Estimates, from a fitted model

# ML-estimated atomic volume [Å³]; ML-estimated thermal conductivity k [W/(m K)]; ML-estimated formation enthalpy [eV atom⁻¹]; ML-estimated Debye temperature Θ_D [K]; ML-estimated bulk modulus B [GPa]
ClCrNa₃O₄: 16.17, 1.86, -1.98, 320, 31.9
BSbTe: 22.5, 9.2, 0.04, 255, 43.3
La₃Mg₂O₆ [C2/m]: 13.70, 3.39, -3.46, 444, 127
Eu2B2SeO8: 11.87, 4.18, -2.69, 413, 103
LiH₁₁C₃POBr: 11.23, 1.45, -0.41, 244, 9.3
Al₂CuO₁₄S₂Te₂: 12.26, 2.55, -1.85, 412, 51
KLa2CuO4: 17.52, 2.32, -2.77, 317, 83
K2NaLaO3: 18.51, 1.52, -2.31, 336, 51
FeSbSe: 18.14, 5.9, -0.28, 407, 101
B₄Mg₂NaO₁₀Yb: 10.25, 5.3, -2.98, 578, 108
Ti₃Ge₀.₆Si₀.₄C₂: 12.15, 32.0, -0.90, 728, 174
F₉K₅Mn₂: 16.86, 2.03, -3.01, 351, 43.2
LaTa0.75Nb0.25O4: 13.69, 1.91, -3.50, 393, 133
AlCdGaS₄: 22.5, 1.94, -1.05, 293, 46.7
Cd₂H₁₁C₆N₂Br₅O₃: 14.39, 0.87, -0.49, 190, 13.1
BrCrF₆: 16.05, 1.22, -1.77, 190, 12.1
DyP₁₂Ru₄: 15.13, 6.5, -0.67, 560, 180
InSb₂Ti₅: 18.79, 4.52, -0.55, 290, 112
FeI₄Rb: 41.1, 0.69, -0.82, 105, 11.1
BiH₃O₆Ti₃: 11.20, 1.75, -2.10, 371, 78
Na₆P₄Pb₃Se₁₆: 26.6, 0.57, -0.62, 166, 23.6
BS₃TaZr: 16.68, 3.86, -1.31, 350, 108
Hg₃LiO₆Sb: 13.78, 1.60, -1.11, 219, 85
La8Ga10O27: 12.57, 4.35, -2.99, 467, 149